Q: What does ML-r2SCAN give for Mn₂Na₂S₃ (C2/c)?
A: The κL (avg., isotopically pure, 300 K, r2SCAN-BTE) is 1.5 W/(m K).

Task: estimate the ML-r²SCAN+rVV10 result for MgAs₂F₁₂ (P1̄) (evaluated at temperature T = 300 K).
Answer: isotope-pure lattice thermal conductivity (LTC) 2.0 W/(m K)

Task: estimate the ML-r2SCAN result for LaOF (P4/nmm) (at 300 K).
Answer: isotope-pure lattice thermal conductivity (LTC) 7 W/(m K)

Task: estimate the ML-r²SCAN+rVV10 result for ordered Ba₀.₅Sr₁.₅LaGaS₅ (P1̄) (evaluated at temperature T = 300 K).
Answer: isotope-pure lattice thermal conductivity (LTC) 1.0 W/(m K)

Task: estimate the ML-r²SCAN+rVV10 result for Rb2ScCuP2 (P-31c) (temperature: 300).
Answer: κL (avg., isotopically pure, 300 K, r2SCAN-BTE) 2.2 W/(m K)

Task: estimate the ML-r2SCAN result for Pb₃Sr₂O₈ (C2/m).
Answer: κL (avg., isotopically pure, 300 K, r2SCAN-BTE) 6 W/(m K)

Q: What does ML-r²SCAN+rVV10 give for SnTaYSN₄ (Pbca) (evaluated at temperature T = 300 K)?
A: The isotope-pure lattice thermal conductivity (LTC) is 4 W/(m K).

Q: What does ML-r2SCAN give for Sn₃TiO₈ (Cmmm) (temperature: 300)?
A: The κL (avg., isotopically pure, 300 K, r2SCAN-BTE) is 25 W/(m K).

Q: What does ML-r2SCAN give for Ca₂(C₂O₄)Br₂·2H₂O (C2/m) (evaluated at temperature T = 300 K)?
A: The isotope-pure lattice thermal conductivity (LTC) is 2.6 W/(m K).

Task: estimate the ML-r²SCAN+rVV10 result for TlCl₃ (R3̄) (evaluated at temperature T = 300 K).
Answer: isotope-pure lattice thermal conductivity (LTC) 1.1 W/(m K)

Task: estimate the ML-r²SCAN+rVV10 result for ordered PbW₁.₅Mo₀.₅Se₃S (P3̄m1) (temperature: 300).
Answer: κL (avg., isotopically pure, 300 K, r2SCAN-BTE) 5 W/(m K)

Task: estimate the ML-r²SCAN+rVV10 result for MgSnN2 (Pna21).
Answer: κL (avg., isotopically pure, 300 K, r2SCAN-BTE) 51 W/(m K)

Task: estimate the ML-r2SCAN result for BeZn₃O₄ (I4̄2m) (evaluated at temperature T = 300 K).
Answer: isotope-pure lattice thermal conductivity (LTC) 25 W/(m K)

Task: estimate the ML-r2SCAN result for Eu₇BrClF₁₂ (R3) (evaluated at temperature T = 300 K).
Answer: isotope-pure lattice thermal conductivity (LTC) 1.4 W/(m K)

Q: What does ML-r2SCAN give for C6H8O4 (P1) (at 300 K)?
A: The isotope-pure lattice thermal conductivity (LTC) is 1.9 W/(m K).

Q: What does ML-r2SCAN give for ZnSb₂O₆ (P4₂/mnm) (evaluated at temperature T = 300 K)?
A: The isotope-pure lattice thermal conductivity (LTC) is 20 W/(m K).

Task: estimate the ML-r2SCAN result for LiP₃ (P1) (evaluated at temperature T = 300 K).
Answer: isotope-pure lattice thermal conductivity (LTC) 1.6 W/(m K)

Q: What does ML-r2SCAN give for NaF₃ (Pnma) (evaluated at temperature T = 300 K)?
A: The isotope-pure lattice thermal conductivity (LTC) is 1.8 W/(m K).

Task: estimate the ML-r2SCAN result for Sn₃InVTi₃O₁₆ (P1).
Answer: κL (avg., isotopically pure, 300 K, r2SCAN-BTE) 4 W/(m K)

Q: What does ML-r²SCAN+U give for WFe₂O₄ (C2/m) (evaluated at temperature T = 300 K)?
A: The isotope-pure lattice thermal conductivity (LTC) is 13 W/(m K).

Q: What does ML-r2SCAN give for CsSbP₂O₇ (C2) (evaluated at temperature T = 300 K)?
A: The isotope-pure lattice thermal conductivity (LTC) is 0.9 W/(m K).

Q: What does ML-r2SCAN give for GaAcSrO₄ (Pnma) (evaluated at temperature T = 300 K)?
A: The isotope-pure lattice thermal conductivity (LTC) is 4 W/(m K).

Task: estimate the ML-r2SCAN result for Hf₂Y₃CsO₉ (R3̄m) (evaluated at temperature T = 300 K).
Answer: isotope-pure lattice thermal conductivity (LTC) 5 W/(m K)

Task: estimate the ML-r2SCAN result for LuAlO3 (C2/c) (temperature: 300).
Answer: κL (avg., isotopically pure, 300 K, r2SCAN-BTE) 4 W/(m K)